{"formula": "ReGa4", "sg": "P4/mmm", "xc": "ML-r²SCAN", "bulk modulus B [GPa]": 110}
{"formula": "Hf2GeS", "sg": "P6_3/mmc", "xc": "ML-r²SCAN", "bulk modulus B [GPa]": 135}
{"formula": "PbVZr", "sg": "Cm", "xc": "ML-r²SCAN", "bulk modulus B [GPa]": 94}
{"formula": "ScCo2Ge", "sg": "Fm-3m", "xc": "ML-GGA-PBEsol", "bulk modulus B [GPa]": 173}